| Crystal | Space group | Case | Functional | Remark | Result |
|---|---|---|---|---|---|
| Ni17Ca9MnO27 | P3m1 | - | ML-PBE0 | - | estimated band gap 4.3 eV |
| CsLaF₄ (cesium lanthanum fluoride) | Pnma | (100) face, from the bulk band edges | ML-HSE | - | E_vac − E_VBM 8.2 eV |
| amorphous Zr53Cu47 oxide | - | - | ML-r2SCAN+rVV10 | a learned potential made the glass | formation energy per atom -2.8 eV atom⁻¹ |
| Pnma YScO3(001) on Cmc21 BaZnF4(010) | - | - | ML-r2SCAN+rVV10 with HSE06 band edges | - | Ev(YScO₃) - Ev(BaZnF₄) 3.1 eV |